Neural-network predictions for real and hypothetical materials.

Crystal	Symmetry	Case	Functional	Remark	Result
Y2Cu3Al5	#4	-	ML-DFT (r2SCAN)	-	resistivity ρ at 300 K 27.0 μΩ·cm
orthorhombic CdP2 (100)/cubic Ge (100) heterostructure	-	-	ML-r²SCAN+rVV10 with HSE06 band edges	-	valence band step from the substrate to the film -1.07 eV
La dissolved in Al at 800 K	-	-	ML-DFT (r2SCAN)	-	Gibbs energy of GB segregation -1.79 eV
Sr3BiAlO6	#14	-	ML-DFT (r2SCAN)	-	low-frequency dielectric constant 15.2
(1 0 2)-oriented Mn2GaO surface	#123	-	ML-DFT (r2SCAN)	-	electron work function 3.98 eV
(10-14)-oriented TbSnGe surface	#194	-	ML-DFT (r2SCAN)	-	γ_surf 0.60 J/m²
H32C27N4O14	#4	-	ML-r²SCANh	-	formation enthalpy -0.34 eV/atom
Pb0.5Ba0.5HfO3/YScO3 interface, strained to BaSn0.25Ti0.75O3 (001)	-	-	an ML model of a dielectric-dependent hybrid+SOC	this method failed a lab check	conduction band step from the first layer to the second layer 2.17 eV
In2AlAsTe3	#8	-	ML-r²SCAN and r²SCAN+rVV10	-	electronic dielectric constant 9.3
(0 1 0)-oriented BiAl3N4 surface	#31	-	ML-DFT (r2SCAN)	-	ionisation energy 4.69 eV
glassy ScSiSrON (19.8 at.% Sc, 16.7 at.% Si, 2.3 at.% Sr, 52.6 at.% O and 8.6 at.% N)	-	-	ML-DFT (r2SCAN)	a learned potential made the glass	formation energy per atom (ΔE_f) -3.05 eV/atom
CuTe on Si(111)	-	-	ML-DFT (r2SCAN)	-	specific interfacial energy 0.31 J/m²
LaAgSSe	#14	-	ML-r²SCAN+rVV10	-	electron effective mass m* 0.60 mₑ
(0 0 1)-oriented Ba29La2O32 surface	#12	-	ML-DFT (r2SCAN)	-	γ_surf 0.46 J/m²
TiSn3O8	Immm	Al on Ti's site, in the growth that favours it most	ML-r²SCAN with HSE06 band edges	further charges may be stable	ΔH_f (E_F = E_VBM + E_g/2) 0.52 eV
Tm3LuZr4Pb2	#187	-	ML-DFT (r2SCAN)	-	B_0 72 GPa
rhombohedral CaSnO3 (10-14)/tetragonal Si3Ge (112) [diamond structure (110)] heterostructure	-	-	ML-r²SCAN+rVV10 with HSE06 band edges	-	valence band step from the substrate to the film -3.83 eV
EuAl12O19	#186	-	ML-DFT (r2SCAN)	-	low-frequency dielectric constant 11.3
CsAlP2S7	#5	-	ML-r²SCAN+rVV10	-	B_0 20.9 GPa
glassy LaB4	-	-	ML-DFT (r2SCAN)	a learned potential made the glass; the modulus is about 15% above a fully relaxed glass's	Young's modulus (Y) 127 GPa
KRbCaTh2Sb4	P-3m1	-	ML-DFT (r2SCAN)	-	κ_L (avg., isotopically pure, 300 K, r2SCAN-BTE) 1.98 W/m·K
KVO(PO4)	P212121	-	ML-r²SCAN+U and HSE06	-	low-frequency dielectric constant 5.65
amorphous Mg43Si38Ge19 oxide	-	-	ML-r²SCAN+rVV10	a learned potential made the glass	Young's modulus (Y) 90 GPa
amorphous Hf57Si5Te24Se14	-	-	ML-r²SCAN+rVV10	a learned potential made the glass	Young's modulus (Y) 78 GPa